A machine-learned model estimated all of the following values to approximate the stated functional; they are not calculations or measurements. Some random noise has been added.

The ML-predicted HSE06 data give the neutral complex binding energy for SiGe (F-43m) with a single Cu atom replacing Si sitting right next to a single Pd atom replacing Si as about 0.3 eV.
We consider a complex of interstitial Co and the Ru-on-Si substitution at nearest-neighbour separation in Si (Fd-3m), for which the ML-predicted HSE06 complex binding energy (sum of the two neutral formation energies minus that of the neutral pair) is 1.6 eV.
For the Zr interstitial with a single Hf atom replacing Ge as its nearest neighbour in SiGe, ordered as zinc blende (the real alloy is random) (remark: all defects neutral), the pair binding energy at the ML-predicted HSE06 level of theory is 1.2 eV.
For the nearest-neighbour pair of the Na-on-Ge substitution and substitutional Na in germanium (remark: all defects neutral), the ML-predicted HSE06 pair binding energy is 2.64 eV.
In the ML-predicted HSE06 description of an interstitial Pt atom trapped by the vacancy-centred Be4V cluster in silicon, the capture energy (drop in energy on adding one neutral interstitial to the neutral cluster) is 2.9 eV.
The entry for a pair of adjacent defects in Ge (Fd-3m) comprising one Fe atom in an interstitial position and the Cu_i defect (remark: all defects neutral) records the ML-predicted HSE06 binding energy as about 1.4 eV.
Applied to a pair of adjacent defects in SiGe (F-43m) comprising a single S interstitial and Nb occupying one Ge site, ML-predicted HSE06 gives the pair binding energy (energy of the isolated neutral defects minus that of the neutral pair) as 2.62 eV.
